# Predictions of a model fitted to DFT for possibly hypothetical materials (not first-principles results)

- Th3ReC [Pm-3m]: ML-r2SCAN cohesive energy (E_coh) 6.77 eV atom⁻¹
- Fe4AlTiGe [I4/mmm]: ML-r2SCAN cohesive energy (E_coh) 4.59 eV atom⁻¹
- AgCd2CeSe4 [I-42m]: ML-r2SCAN cohesive energy (E_coh) 3.40 eV atom⁻¹
- Sc3Pd4Ga2 [C2/m]: ML-r2SCAN cohesive energy (E_coh) 4.64 eV atom⁻¹